Rough figures, taken from calculations and perturbed at random.

For Mg substituting for Al, Ga or In at the In0.5Al0.5P/In0.5Ga0.5P(001) interface (1.55×10¹⁴/cm²), the partition energy E_part (in In0.5Al0.5P − in In0.5Ga0.5P) at the approximate r2SCAN level of theory is about 0.1 eV.
Modelling P in place of N at the interface of Al0.25Ga0.75N on GaN(0001) (2.85×10¹⁴ per cm²) with approximate r2SCAN, one finds that the partition energy E_part (in Al0.25Ga0.75N − in GaN) is about 0.2 eV.
The approximate r2SCAN data give the ΔE for impurity transfer (bulk Si → bulk Si0.5Ge0.5) for the Si0.5Ge0.5/Si(110) heterojunction with F incorporated interstitially at the interface (1.19×10¹⁴/cm²) (remark: the alloy is an ordered stand-in) as 0.03 eV.
Our approximate r2SCAN estimate of the impurity energy in bulk germanium relative to bulk silicon for Sb incorporated on Ge or Si sites at the boundary between the Ge layer and the underlying Si(001) (1.69×10¹⁴/cm²) is 0.27 eV.
The approximate HSE06 ΔE for impurity transfer (bulk Si → bulk Si0.75Ge0.25) for Sn substituting for Ge or Si at the Si0.75Ge0.25/Si(110) heterointerface (1.19×10¹⁴/cm²) (remark: the alloy is an ordered stand-in) is about -0.05 eV.
We report the approximate r2SCAN ΔE for impurity transfer (bulk Si → bulk Si0.5Ge0.5) for Ga substituting for Ge or Si at the Si0.5Ge0.5/Si(110) heterointerface (1.19×10¹⁴/cm²) (remark: the alloy is an ordered stand-in) as -0.25 eV.
For reference, the approximate r2SCAN partition energy E_part (in In0.5Al0.5As − in InP) for As- or P-site Te at the In0.5Al0.5As-on-InP(001) interface (1.43×10¹⁴/cm²) is 0.1 eV.
Approximate r2SCAN partition energy E_part (in In0.5Ga0.5P − in GaAs) for As- or P-site N at the In0.5Ga0.5P-on-GaAs(001) interface (1.56×10¹⁴/cm²): about -0.35 eV.
Note on Al- or Ga-site Sc at the Al0.5Ga0.5As-on-GaAs(001) interface (1.56×10¹⁴/cm²): partition energy E_part (in Al0.5Ga0.5As − in GaAs) with approximate r2SCAN is -0.2 eV.
For the impurity energy in bulk germanium relative to bulk silicon for interstitial Cu at the Ge/Si(001) interface (1.69×10¹⁴/cm²) (remark: another sort of site lies lower), the approximate r2SCAN value is 0.63 eV.
Property: ΔE for impurity transfer (bulk Ge → bulk Si0.5Ge0.5); system: Be in place of Ge or Si at the interface of Si0.5Ge0.5 on Ge(001) (1.55×10¹⁴ per cm²) (remark: the alloy is an ordered stand-in); approximate HSE06 value: about 0.44 eV.
The partition energy ΔE (in Si − in Si0.75Ge0.25) obtained with approximate r2SCAN for the Si/Si0.75Ge0.25(001) heterostructure with Zn replacing an interfacial Ge or Si atom (1.66×10¹⁴/cm²) (remark: the alloy is an ordered stand-in) is about 0.13 eV.
Modelling F as an interstitial at the interface of Si0.5Ge0.5 on Si(110) (1.19×10¹⁴ per cm²) (remark: the alloy is an ordered stand-in) with approximate HSE06, one finds that the ΔE for impurity transfer (bulk Si → bulk Si0.5Ge0.5) is about -0.11 eV.
